According to ML-r2SCAN, CdIn2S4 (I-4) has a strongest infrared line of 264 cm-1.
At the ML-r2SCAN+rVV10 and r2SCAN level, orthorhombic diantimony tritelluride (Sb<sub>2</sub>Te<sub>3</sub>) (Pnma, orthorhombic) shows a strongest infrared line of 57 cm-1.
At the ML-r2SCAN level, monoclinic BaY<sub>7</sub>B<sub>6</sub>Pt<sub>3</sub>O<sub>25</sub>F<sub>3</sub> (P2<sub>1</sub>/c, monoclinic) shows a strongest infrared line of 1131 cm-1.
At the ML-r2SCAN+U and HSE06 level, tetragonal CePtSbO<sub>6</sub> (P4<sub>2</sub>nm, tetragonal) shows a strongest infrared line of 509 cm-1.
At the ML-r2SCAN+rVV10 and r2SCAN level, Ag2MgTe2S6 (C2/c) shows a strongest infrared line of 187 cm-1.
At the ML-r2SCAN+rVV10 and r2SCAN level, rhombohedral Al<sub>7</sub>S<sub>10</sub> (R32, rhombohedral) shows a strongest infrared line of 423 cm-1.
At the ML-r2SCAN+rVV10 and HSE06 level, triclinic K<sub>8</sub>Ti<sub>2</sub>SeS<sub>8</sub> (P-1, triclinic) shows a strongest infrared line of 427 cm-1.
According to ML-r2SCAN and HSE06, monoclinic MgAg(SeO<sub>3</sub>)<sub>2</sub> (C2/c, monoclinic) has a strongest infrared line of 644 cm-1.
At the ML-r2SCAN level, tetragonal YBi<sub>2</sub>O<sub>4</sub>Cl (P4/mmm, tetragonal) shows a strongest infrared line of 283 cm-1.
According to ML-r2SCAN+U and HSE06, tetragonal K<sub>2</sub>CdF<sub>4</sub> (I4/mmm, tetragonal) has a strongest infrared line of 384 cm-1.
At the ML-r2SCAN level, CsBO2 (R-3c) shows a strongest infrared line of 1392 cm-1.
At the ML-r2SCAN+rVV10 and r2SCAN level, triclinic Rb<sub>3</sub>PaGa<sub>3</sub>Cl<sub>17</sub> (P-1, triclinic) shows a strongest infrared line of 367 cm-1.